Estimated by a model fitted to DFT

Crystal & Functional & Remark & Result \\
\hline
Cu3Au-type NbIr$_{3}$ (111) deposited on hexagonal Ta$_{4}$AlC$_{3}$ (0001) & surrogate r2SCAN+rVV10 & - & separation work 5.67 J/m² \\
R-3c NdAlO3(11-20) on P42/mnm FeGa3(101) & surrogate r2SCAN+rVV10 & - & separation work 1.19 J/m² \\
I4/mcm TiSb2(112) on Fd-3m ZrMo2(111) & surrogate r2SCAN+rVV10 & - & separation work 3.91 J/m² \\
tetragonal MnPd (101) deposited on tetragonal Mo$_{2}$B (001) & surrogate r2SCAN+rVV10 & - & separation work 4.04 J/m² \\
face-centered cubic Ag (111) deposited on cubic Cs$_{2}$PbCl$_{6}$ (100) & surrogate r2SCAN+rVV10 & this method failed a lab check: work of separation & separation work 0.27 J/m² \\
Fm-3m K2S(110) on Fm-3m SnF3(110) & surrogate r2SCAN+rVV10 & - & separation work 0.78 J/m² \\
cubic LiBr (100) deposited on cubic ZnSe (100) & surrogate r2SCAN+rVV10 & - & separation work 0.54 J/m² \\
CsCl-type HoRh (100) deposited on TiSi$_{2}$ (010) [Cmcm] & surrogate r2SCAN+rVV10 & - & separation work 4.54 J/m² \\
P4/mmm MnPd(001) on Fm-3m Ag(111) & surrogate r2SCAN+rVV10 & - & separation work 2.46 J/m² \\
Pt(001) on TaSi2(11−21) (C40 structure) & surrogate r2SCAN+rVV10 & this method has passed no lab check, and failed one on pairs that react & ideal work of separation (W$_{sep}$) 4.85 J/m² \\
orthorhombic ThS$_{2}$ (100) deposited on cubic SrZrO$_{3}$ (100) & surrogate r2SCAN+rVV10 & - & separation work 0.54 J/m² \\
cubic HgF$_{2}$ (110) deposited on rhombohedral SmSI (0001) & surrogate r2SCAN+rVV10 & - & separation work 0.28 J/m² \\
pyrite-type PdAs$_{2}$ (100) deposited on body-centered cubic Ag$_{3}$PO$_{4}$ (100) & surrogate r2SCAN+rVV10 & this method failed a lab check: work of separation & separation work 1.35 J/m² \\
Al (001) in contact with ZnO (10$\bar{1}$0) & surrogate r2SCAN+rVV10 & this method failed a lab check: a work of adhesion's change between two substrates & ideal work of separation (W$_{sep}$) 1.77 J/m² \\
Al(111) on NaCl(110) (rock salt structure) & surrogate r2SCAN+rVV10 & this method failed a lab check: a work of adhesion's change between two substrates & ideal work of separation (W$_{sep}$) 0.35 J/m² \\
orthorhombic BaPd (010) deposited on cubic KHgF$_{3}$ (110) & surrogate r2SCAN+rVV10 & this method failed a lab check: work of separation & separation work 3.03 J/m² \\
hexagonal SrPd$_{5}$ (10$\bar{1}$0) deposited on α-BaCu$_{2}$Se$_{2}$ (100) & surrogate r2SCAN+rVV10 & this method failed a lab check: work of separation & separation work 2.53 J/m² \\
cubic AlP (100) deposited on β-Mg$_{2}$Si (111) & surrogate r2SCAN+rVV10 & - & separation work 1.47 J/m² \\
Pm-3m LiTl(100) on R-3 Mo3Te4(01-12) & surrogate r2SCAN+rVV10 & - & separation work 1.17 J/m² \\
cubic AlAs (110) deposited on cubic GaP (110) & surrogate r2SCAN+rVV10 & - & separation work 2.08 J/m² \\
Pnnm Ti2Se(010) on I4/mmm In(110) & surrogate r2SCAN+rVV10 & - & separation work 2.06 J/m² \\
cubic SrMg (110) deposited on cubic CoSi$_{2}$ (110) & surrogate r2SCAN+rVV10 & - & separation work 2.37 J/m² \\
orthorhombic GdScO$_{3}$ (001) deposited on rhombohedral NaInS$_{2}$ (10$\bar{1}$4) & surrogate r2SCAN+rVV10 & - & separation work 0.94 J/m² \\
CuZn (110) in contact with LiNbO$_{3}$ (11$\bar{2}$0) & surrogate r2SCAN+rVV10 & this method failed a lab check: a work of adhesion's change between two substrates & ideal work of separation (W$_{sep}$) 0.74 J/m² \\